- La2SO6(1 0 1) (C2/c): ML-r2SCAN filled surface states above valence top 0.25 eV
- rubidium tin telluride (Rb2SnTe5) (I4/mcm), (1 0 1) slab: ML-r2SCAN+rVV10 filled surface states above valence top 0.13 eV
- Li2Pd(OH)6(0 1 0) (P21/c): ML-r2SCAN filled surface states above valence top 0.19 eV
- cesium beryllium fluoride (Cs2BeF4) (Pnma), (0 1 0) slab: ML-r2SCAN filled surface states above valence top 0.36 eV
- Ba3Sc(PdO3)F7(0 1 0) (Cmcm): ML-r2SCAN filled surface states above valence top 0.35 eV
- lanthanum bismuth tantalum oxide (LaBi2TaO7) (Imma), (0 1 0) slab: ML-r2SCAN filled surface states above valence top 0.19 eV
- tantalum vanadium oxide (TaVO5) (Pnma), (1 0 1) slab: ML-r2SCAN filled surface states above valence top 1.3 eV
- La3OPSe2(1 0 0) (C2/m): ML-r2SCAN filled surface states above valence top 0.24 eV
- Ho6Si4Ge2O21(1 0 0) (P1): ML-r2SCAN filled surface states above valence top 0.6 eV
- cadmium titanium nitride (Cd4TiN4) (P-1), (0 1 1) slab: ML-r2SCAN filled surface states above valence top 0.18 eV
- strontium niobium fluoride (SrNbF7) (P21/m), (1 0 -1) slab: ML-r2SCAN filled surface states above valence top 0.38 eV
- NaCu2(SO4)2(OH)2(0 0 1) (C2/m): ML-r2SCAN filled surface states above valence top 0.15 eV